Estimates from a network trained on simulations for known or invented materials

rhombohedral Au5Rh2Sn4Ca2 (R-3m) was studied in ML-r2SCAN meta-GGA, where its spectral width of the hyperbolic regime equals 0.000 eV.
Within ML-r2SCAN+rVV10, P21 Te2O5(001) on a Fm-3m NdSb(100) substrate is found to have a shortest interfacial contact distance of 2.21 Å.
Within ML-r2SCAN meta-GGA, Ba2Rh3ZnSn4 (P-4m2) is found to have a quasi-static Q_LSPR (−ε1/ε2) at 633 nm of 0.43.
Within ML-r2SCAN+rVV10, Li2ZnInSn2I9 (C2) is found to have an atomization energy per atom of 2.55 eV/atom.
Within ML-r2SCAN+U, MgIn2VO6 (P1) is found to have an energy separation to the next valence band of the same spin of 1.382 eV.
La3RhIr2Ga2Sn (Amm2) was studied in ML-r2SCAN meta-GGA, where its R(650 nm) equals 51.0 %.
MnAl2V2Fe7Rh4 (P4/mmm) was studied in ML-r2SCAN meta-GGA, where its plasma frequency along the direction where it is highest equals 3.03 eV.
Within ML-r2SCAN meta-GGA, cubic RhRuZnAs (F-43m) is found to have an unscreened Drude plasma energy of 4.51 eV.